| formula | theory | remark | EWF [eV] |
|---|---|---|---|
| Pt3Au electrode on a-HfO2, with 2 interfacial O atoms per nm² | ML-r²SCAN | a learned potential made the glass; this method failed a lab check | 5.7 |
| crystalline ReW electrode on a-HfO2, with 2 interfacial O atoms per nm² | ML-r²SCAN | a learned potential made the glass; this method failed a lab check | 4.4 |